# Properties predicted by machine learning for possibly hypothetical materials (not first-principles results)

Within ML-r²SCAN, SnUO4 [Pbcm, no. 57] is found to have a static relative permittivity of 30.8.
Within ML-r²SCAN, Ba2Li8HfB4S12O2 [P-1, no. 2] is found to have a static relative permittivity of 10.0.
CaSc2O(BO3)2 [R-3c] was studied in ML-r²SCAN, where its static relative permittivity equals 11.1.
La3ZnAlS7 [P63, no. 173] was studied in ML-r²SCAN, where its static relative permittivity equals 16.6.
C2H8V2F6LiNO [Cmcm, no. 63] was studied in ML-r2SCAN and r2SCAN+rVV10, where its static relative permittivity equals 5.79.
ZnB2TeSe3 [P1, no. 1] was studied in ML-r2SCAN and r2SCAN+rVV10, where its static relative permittivity equals 9.6.
CaSnSeO6 [P-31c, no. 163] was studied in ML-r²SCAN, where its static relative permittivity equals 9.7.
Within ML-r2SCAN and r2SCAN+rVV10, Cs2K4Zn2O5 [P42/mnm, no. 136] is found to have a static relative permittivity of 9.0.
Rb2Ce2US6 [Ibam, no. 72] was studied in ML-r2SCAN+rVV10 and HSE06, where its static relative permittivity equals 11.6.
Y2Bi4Te2SeS6 [P-6, no. 174] was studied in ML-r2SCAN and r2SCAN+rVV10, where its static relative permittivity equals 48.8.
Be11CN6 [R3, no. 146] was studied in ML-r2SCAN and HSE06, where its static relative permittivity equals 11.6.
Ba5CaSe6 [C2/m, no. 12] was studied in ML-r2SCAN and r2SCAN+rVV10, where its static relative permittivity equals 12.8.
Within ML-r2SCAN and r2SCAN+rVV10, Rb32SnGe3Sb16 [Fd-3m, no. 227] is found to have a static relative permittivity of 10.3.
Within ML-r2SCANh, LiAgCdSnSe4 [I-4] is found to have a static relative permittivity of 9.1.
Within ML-r²SCAN, Sr3PtH6 [Pnma, no. 62] is found to have a static relative permittivity of 13.0.
Hf6O11 [P1, no. 1] was studied in ML-r2SCAN+U, with HSE06's ε∞, where its static relative permittivity equals 23.7.